Machine-learning estimates, not calculations

crystal	theory	remark	result
MoSi₂(001) (I4/mmm) covered by La₁₀Si₈O₃(101̄0) (P6/mmm)	estimated r2SCAN+rVV10	-	separation work 2.3 J/m^2
BaAg₅(112̄1) (P6/mmm) covered by TiSi(110) (Pnma)	estimated r2SCAN+rVV10	-	separation work 1.83 J/m^2
F-43m AlAs(110) on Cmc21 Ca3Ti2O7(100)	estimated r2SCAN+rVV10	-	separation work 0.94 J/m^2
TiSi(110) (FeB type) covered by Ag(001)	estimated r2SCAN+rVV10	this method has passed no lab check, and failed one on pairs that react	ideal work of separation (W_sep) 2 J/m^2
Xe(100) (Fm3̄m) covered by CuAl(001) (C2/m)	estimated r2SCAN+rVV10	this method failed a lab check: work of separation	separation work 0.25 J/m^2
InTe(100) (Fm3̄m) covered by TbZn(111) (Pm3̄m)	estimated r2SCAN+rVV10	-	separation work 2.31 J/m^2
Er₂O₂Se(0001) (P3̄m1) covered by ZrTe(101̄0) (P6̄m2)	estimated r2SCAN+rVV10	this method failed a lab check: work of separation	separation work 0.38 J/m^2
BaSe(100) (Fm3̄m) covered by ScNi₂(100) (Fd3̄m)	estimated r2SCAN+rVV10	this method failed a lab check: work of separation	separation work 1.47 J/m^2
I4/mmm Pt2Si(101) on R-3m RbYS2(0001)	estimated r2SCAN+rVV10	this method failed a lab check: work of separation	separation work 0.43 J/m^2
P-6m2 WC(10-10) on Cmc21 SrBi2Ta2O9(100)	estimated r2SCAN+rVV10	this method failed a lab check: work of separation	separation work 1.78 J/m^2
K₂HgO₂(001) (I4/mmm) covered by FeRh(100) (Pm3̄m)	estimated r2SCAN+rVV10	this method failed a lab check: work of separation	separation work 0.52 J/m^2
HfSi(001) (Pnma) covered by TaSb₂(001) (C2/m)	estimated r2SCAN+rVV10	-	separation work 2.67 J/m^2
HfSe₃(001) (P2₁/m) covered by TiSi₂(010) (Cmcm)	estimated r2SCAN+rVV10	this method failed a lab check: work of separation	separation work 1.79 J/m^2
KCl(100) (Fm3̄m) covered by Ar(100) (Fm3̄m)	estimated r2SCAN+rVV10	-	separation work 0.06 J/m^2
Pt₃Ge(101) (I4/mcm) covered by TiSe(101̄0) (P6₃/mmc)	estimated r2SCAN+rVV10	-	separation work 2.07 J/m^2
MgMoN₂(0001) (P6₃/mmc) covered by HoTl(110) (Pm3̄m)	estimated r2SCAN+rVV10	this method failed a lab check: work of separation	separation work 2.5 J/m^2